# Values estimated by a neural network

Within ML-r2SCAN, Zr5RhGa4 (space group P4/mmm) is found to have a shear modulus of 37.8 GPa.

Within ML-r2SCAN, Ba3Sr14Y4O23 (space group P1) is found to have a shear modulus of 55 GPa.

Within ML-r2SCAN, amorphous SiO2/HfO2 with an oxide layer of 75% V and 25% Zr (remark: a learned potential made the glass; this method failed a lab check; the HfO2 is largely crystalline) is found to have a threshold shift of -0.192 V.

Ni3Sn4/AlSb(110) was studied in ML-r2SCAN with HSE06 band edges (remark: this method failed a lab check), where its electron barrier equals 0.98 eV.

Within ML-HSE06 with spin–orbit coupling, the AlSb/In0.0625Al0.6875Ga0.25Sb interface on GaP0.1875Sb0.8125(001) (remark: this method failed a lab check) is found to have a hole barrier from the first layer into the second of -0.18 eV.

Within ML-r2SCAN+rVV10, melt-quenched amorphous B0.48Si0.44Y0.08Ox (remark: a learned potential made the glass) is found to have a Young's modulus of 45.8 GPa.

Gd on Ca's site in CaAl4O7 (space group C2/c) was studied in ML-r2SCAN with HSE06 band edges (remark: further charges may be stable; 4f levels left out), where its transition level above valence band (+1/0) equals 5.72 eV.

Within ML-r2SCAN, Gd3Cu4Zn4 (space group P1) is found to have a shear modulus of 24.8 GPa.